Estimates, from a fitted model

ML-estimated formation enthalpy [eV atom⁻¹]:
ScV: 0.00
Nb0.05Os0.95Se2: -0.44
FeIO: -1.1
AlMg2: -0.05
Mg2C: -0.06
I4_1/amd TbNO4: -1.8
Tb2Ta2Br6O5: -2.6
Cs2NaNdBr6: -2.2
Ba3Mg2Se5: -2.0
Be7Pt2.85Pd0.15: -0.56
Tb3TaS7: -2.0
K3O: -0.9
Tl8GeS6: -0.38
Fd-3m PdV2: -0.14
Pnma FeAlS3: -0.9
Ho15I4: -0.60
DyZn4: -0.37
LiV6O12: -2.5
Cr5Ga3O12: -2.4
AsPb: -0.11
P6_3mc Zn0.19Mn0.76Se: -0.8
As8Te9: -0.05
K2Cd3Sn2O6: -1.5
La0.1Ti0.9O2: -3.3
EuMn3: -0.10
KNi2O2: -1.2
CsH2: -0.27
NiWF6: -2.5
CdGa: -0.01
C2/m Hg3Bi2(TeF4)2: -1.6
Bi5O12Yb3: -2.3
HgPb2Br5: -0.9